Compound, Space group, System, Theory, Remark, Transition level above valence band (+1/0) [eV]
tetragonal HgZn3S4, #121, zinc self-interstitial (Zn_{i}), ML-DD-RSH-CAM, further charges may be stable, 2.5
monoclinic ZrO2, #14, titanium substituting for zirconium (Ti_{Zr}), ML-r²SCAN with HSE06 band edges, further charges may be stable, 0.5
orthorhombic ZnSnWO6, #60, niobium substituting for tungsten (Nb_{W}), ML-hybrid DFT (HSE06), further charges may be stable, 0.5
orthorhombic Ca5Sn2P6, #55, phosphorus vacancy defect (Vac_{P}), ML-r²SCAN+rVV10 with HSE06 band edges, further charges may be stable, 0.9
BaMgO2, Pna21, Cl on O's site, ML-hybrid DFT (HSE06), further charges may be stable, 4.6
GaBN2, Pm, interstitial H, ML-hybrid DFT (HSE06), further charges may be stable, 2.5
trigonal HfS2, #164, tungsten substituting for hafnium (W_{Hf}), ML-r²SCAN+rVV10 with HSE06 band edges, further charges may be stable, 0.9
tetragonal Pb2ZrGeO6, #99, chlorine substituting for oxygen (Cl_{O}), ML-hybrid DFT (HSE06), further charges may be stable, 3.2